Task: estimate the ML model of a learned potential result for Al₀.₄₂Ta₀.₂₇Si₀.₂₂La₀.₀₉O₁.₈₈ glass.
Answer: density 4.55 g/cm^3

Task: estimate the ML model of a learned potential result for Ge₀.₁₃As₀.₂₉Te₀.₂Se₀.₃₈ glass.
Answer: density 4.52 g/cm^3

Q: What does an ML model of a learned potential give for Ge₀.₁₅As₀.₃Te₀.₅₅ glass?
A: The density is 5.21 g/cm^3.

Task: estimate the ML model of a learned potential result for Al₀.₇Si₀.₂₂Y₀.₀₈O₁.₆₁ glass.
Answer: density 2.98 g/cm^3

Task: estimate the ML model of a learned potential result for amorphous Y55Si25Al20 oxynitride with 36% N.
Answer: density 4.33 g/cm^3

Task: estimate the ML model of a learned potential result for amorphous Sb52Ta29Al12Sr7 oxynitride with 39% N.
Answer: density 5.88 g/cm^3

Q: What does an ML model of a learned potential give for Ge₀.₃₈Sb₀.₆₂ glass?
A: The density is 5.57 g/cm^3.

Task: estimate the ML model of a learned potential result for amorphous Si93La7 oxynitride with 36% N.
Answer: density 2.91 g/cm^3